Surrogate-model predictions

| Compound | System | Theory | Energy released by the reaction Fe_Hf(+1) + Ti_Hf(+1) → Fe_Hf–Ti_Hf(+2) [eV] |
|---|---|---|---|
| polar orthorhombic HfO2 | Ti-on-Hf substitution in the first coordination shell of Fe occupying one Hf site | surrogate HSE06 | 0.02 |